Predictions of a model fitted to DFT for materials that may not exist:

Cmcm NiB(111) on F-43m AlP(110) / ML-r2SCAN+rVV10 with HSE06 band edges (remark: this method failed a lab check) / electron barrier: 0.69 eV
SrMg (111) on an Al2Se3 (100) (Pbcn) substrate / ML-r2SCAN+rVV10 with HSE06 band edges (remark: this method failed a lab check) / electron barrier: 0.50 eV
Fm-3m Rh(100) on Fm-3m CdF2(111) / ML-r2SCAN+rVV10 with HSE06 band edges (remark: this method failed a lab check) / electron barrier: 0.76 eV
Cu (111) on a SrCuAs (11-20) substrate / ML-r2SCAN+rVV10 with HSE06 band edges (remark: this method failed a lab check) / electron barrier: 0.45 eV
Au (100) on a SnS2 (0001) substrate / ML-r2SCAN+rVV10 with HSE06 band edges (remark: this method failed a lab check) / electron barrier: 0.29 eV
WN (10-10) on a hexagonal CdS (10-10) substrate / ML-r2SCAN+rVV10 with HSE06 band edges (remark: this method failed a lab check) / electron barrier: 0.65 eV
Fm-3m ThN(100) on Fdd2 Ba3P4(010) / ML-r2SCAN+rVV10 with HSE06 band edges (remark: this method failed a lab check) / electron barrier: 0.13 eV
ZrGe (010) on an orthorhombic perovskite BaTiO3 (100) substrate / ML-r2SCAN+rVV10 with HSE06 band edges (remark: this method failed a lab check) / electron barrier: 0.27 eV
Pm-3m SrTl(110) on Fm-3m CaO(100) / ML-r2SCAN+rVV10 with HSE06 band edges (remark: this method failed a lab check) / electron barrier: 1.77 eV
AuZn (100) on a MoO3 (100) substrate / ML-r2SCAN+rVV10 with HSE06 band edges (remark: this method failed a lab check) / electron barrier: 0.23 eV
ZrH2 (101) on a CdF2 (111) substrate, lattice match 3 / ML-r2SCAN+rVV10 with HSE06 band edges (remark: this method failed a lab check) / electron barrier: 0.12 eV
hexagonal NbN (10-10) on a RbNdS2 (10-14) substrate / ML-r2SCAN+rVV10 with HSE06 band edges (remark: this method failed a lab check; 4f levels left out) / electron barrier: 1.77 eV